Neural-network predictions (not simulated directly):

When Sm3Mg8Zn10Rh2 [P1, no. 1] is calculated with ML-DFT (r2SCAN), the plasma frequency is 3.1 eV.
We ran an ML model of the study of a defect (r2SCAN, against HSE06's band edges) on interstitial Li in Cd2GeAs4 [Pnma] (remark: further charges may be stable) and found that its defect's formation energy in mid-gap, under the growth that favours it is 0.5 eV.
When the diamond(110)–WRh3 interface is calculated with ML-DFT (r2SCAN), the interface energy is 4.3 J/m².
We ran ML-HSE06 with spin–orbit coupling on the Hg0.625Cd0.375Te/MgTe interface, (001) orientation, at the in-plane lattice constant of CdTe (remark: this method failed a lab check) and found that its electron barrier from the first layer into the second is 1.7 eV.
We ran ML-DFT (r2SCAN) on CaNb6Ga [Pm-3, no. 200] and found that its phonon-limited resistivity at 300 K is 90 μΩ cm.
We ran ML-DFT (r2SCAN) on the GaAs(110)–Sc3RuC4 interface and found that its interface energy is -0.2 J/m².
When SbAsS3 [P212121, no. 19] is calculated with ML-r2SCAN+rVV10, the formation energy is -0.2 eV/atom.
We ran ML-DFT (r2SCAN) on amorphous Fe72P16Co12 (remark: a learned potential made the glass; the modulus is about 15% above a fully relaxed glass's) and found that its Young's modulus is 149 GPa.
We ran ML-r2SCAN+rVV10 on glassy B45Te11Se44 (remark: a learned potential made the glass) and found that its density is 4.1 g/cm³.
We ran ML-r2SCAN+rVV10 on ordered Sn0.5Si0.5S2 [P-4m2, no. 115] and found that its shear modulus is 17 GPa.
When In0.0625Al0.9375As0.5625Sb0.4375/Cd0.375Mg0.625S0.75Se0.125Te0.125 on MgS0.1875Se0.8125(110) is calculated with ML-HSE06 with spin–orbit coupling (remark: this method failed a lab check), the hole barrier from the first layer into the second is 1.6 eV.
When the (110) surface of Ti2CuSi4 [Cmcm] is calculated with ML-DFT (r2SCAN), the surface energy is 1.9 J/m2.